Estimates, from a fitted model

Each compound, then its ML-estimated mean atomic volume [Å³]
Gd2Co3Pt6 | 16.34
Sr1.8Ba0.2SnS3F2 | 21.4
BiLi3H8O7 | 9.35
SnAg3V3Rb6S13 | 27.7
I4/mmm C2Si2Tm | 12.63
Ba4SiBr4O4 | 25.0
VLiBaO4 | 14.53
V2Ta3Si3 | 14.69
Sc4CaSi5O17 | 11.65
Ag8ZnSr2Na4As6 | 21.7
C15Fe2N8Nb2O | 16.54
Tl3Yb5 | 31.0
Zr5P7Ni9 | 13.39
Fe2W3O12 | 15.66
K3InSi5H2O14 | 13.59
Ho3Zn4Au3 | 19.78
P21 SiAs3O2Cl13 | 26.8
Sr4Y2Cd6O13 | 14.55
C2/c SnRb2As2O8 | 15.94
Yb0.98Ge0.02LiSi2 | 18.21
Fe13Pr | 13.37
MnC6BrN4O | 18.46
LaTiKO5 | 14.11
SiNi2S4 | 16.51
WSnNa2O6 | 11.84
Sn2BrF3 | 21.4
I4/mmm Ti2Fe2S2O5 | 13.05
Sc6P7 | 18.63
Os0.92Ru0.08 | 13.97
Rb2Tb2TiGeC2O12 | 13.73
LiLa1.8B0.2RuO6 | 12.05
K2NiW2O8 | 15.46